ML-r2SCAN+rVV10 gives Rb4CdI6 (P-4m2) a predicted band gap of 3.2 eV.

ML-r2SCAN gives Zr0.5Mo0.4Al0.1 glass (remark: a learned potential made the glass; the modulus is about 15% above a fully relaxed glass's) a Young's modulus of 95 GPa.

ML-r2SCAN predicts that Sr4TiN4 (No. 2) has a mean electron effective mass of 0.5 electron masses.

ML-r2SCAN predicts that HgMnBr4 (R-3m) has a shear modulus of 6 GPa.

ML-HSE06 gives the (010) surface plane of ScGeBO5 (No. 14) (from the bulk band edges) an ionization potential of 9.0 eV.

ML-DD-RSH-CAM predicts that Ni on Mg's site in MgAl2O4 (Pnma) (remark: further charges may be stable) has a transition level above valence band (+1/0) of 2.1 eV.

ML-r2SCAN with HSE06 band edges predicts that Ge_Ga in Lu3Ga5O12 (No. 230) (remark: further charges may be stable) has a transition level above valence band (+1/0) of 5.0 eV.

ML-r2SCAN predicts that YAu3Ag4 (No. 123) has a plasma frequency of 5.4 eV.

ML-r2SCAN gives the (331) surface plane of Co2ZrSc (No. 225) a work function of 3.5 eV.

ML-r2SCAN gives RhSbO3 (Cmcm) an electronic permittivity by r2SCAN of 9.

ML-HSE06 with spin–orbit coupling gives the junction between Ge0.0625Si0.9375 and Si on a (001) Si0.25Ge0.75 substrate (remark: this method failed a lab check) an electron barrier from the first layer into the second of 0.0 eV.

ML-HSE06 gives Se_P in AlGeP (No. 156) (remark: further charges may be stable) a transition level above valence band (+1/0) of 1.3 eV.

ML-HSE06 with spin–orbit coupling gives the junction between In0.625Ga0.375As0.125P0.875 and ZnTe0.5Se0.5 on a (001) GaAs substrate (remark: this method failed a lab check) a hole barrier from the first layer into the second of -0.2 eV.

ML-r2SCAN gives Ti45W55 glass (remark: a learned potential made the glass; the modulus is about 15% above a fully relaxed glass's) a Young's modulus of 141 GPa.

ML-r2SCAN predicts that PdPtIn2 (No. 8) has a plasma frequency of 6.3 eV.

an ML model of the study of adsorption in HSE06 (starting from r2SCAN's structures) gives the (01-12) surface plane of MgSnO3 (No. 155) an adsorption energy of OH by HSE06 of 1.1 eV.

ML-r2SCAN predicts that the (110) surface plane of ZrRhAs (No. 216) has an adsorption energy of OH by r2SCAN of -1.8 eV.

ML-HSE06 gives Y3Mg2Zn (P4/mmm) a predicted band gap of 0.0 eV.

ML-r2SCAN+rVV10 predicts that neutral V_S in GeS2 (No. 14) (S-rich) has a formation energy of 1.3 eV.

ML-r2SCAN with HSE06 band edges predicts that Ta_Mo in orthorhombic Al2Mo3O12 (remark: further charges may be stable) has a transition level above valence band (+1/0) of 1.0 eV.

ML-r2SCAN+rVV10 with HSE06 band edges predicts that Pnnm FeP2(101) on P4/nmm SnO(001) has a valence offset (film less substrate) of -0.4 eV.

ML-r2SCAN+rVV10 gives Mg2Sc5SiAu7O (No. 186) a formation energy of -1.1 eV per atom.

ML-r2SCAN predicts that Dy4AuAl3B16 (Pmm2) has a resistivity at 300 K of 15 μΩ cm.

ML-r2SCAN predicts that ZnCd2(PO4)2 (No. 2) has a mean electron effective mass of 0.4 electron masses.

ML-r2SCAN predicts that La4Y4CrSb3O8 (No. 115) has a predicted band gap of 0.0 eV.

ML-r2SCAN+rVV10 gives the (201) surface plane of NaF (No. 57) a surface energy of 0.6 J/m².

ML-r2SCAN+rVV10 predicts that CsTmW2O8 (No. 156) has a shear modulus of 25 GPa.

ML-r2SCAN+rVV10 with HSE06 band edges predicts that the 1L-antimonene/Hf(10-10) interface (remark: this method failed a lab check) has an electron barrier of 1.2 eV.

ML-r2SCAN gives MgZrCu3 (No. 63) (remark: without LO-TO splitting) a highest zone-center phonon frequency of 277 cm⁻¹.

ML-r2SCAN predicts that ScZn3Ir28 (No. 225) has a bulk modulus of 328 GPa.

ML-r2SCAN gives Hf9Mn6Al15Re8Ni3 (No. 38) a plasma frequency of 1.5 eV.

ML-r2SCAN gives Sr2TaO4Cl (Pbcm) a static dielectric constant of 10.